Estimates, from a fitted model

For each compound: ML-estimated refractive index; ML-estimated volume per atom [Å³]; ML-estimated coefficient of thermal conductivity [W/(m K)]; ML-estimated enthalpy of formation from the elements [eV/atom]; ML-estimated highest phonon frequency [cm⁻¹]
FeAg4(BrO)2 is 2.4 19.0 0.72 -0.61 486
NaFeNHO5 is 1.8 10.9 2.3 -1.1 2380
CuBr0.01Cl1.99 is 2.1 22 2.1 -0.75 358
Mn0.978Fe0.016Mg0.006C0.85Gd0.15O3 is 1.8 10.8 3.1 -2.0 1450
Ag0.06Cs0.94PbF3 is 1.7 22 0.59 -2.6 407
SnTe2O12H8 is 1.7 9.9 1.7 -1.2 2567
BaN2O7H2 is 1.6 12.2 1.3 -1.1 2338
KAgSO4 is 1.6 14.6 1.1 -1.6 1118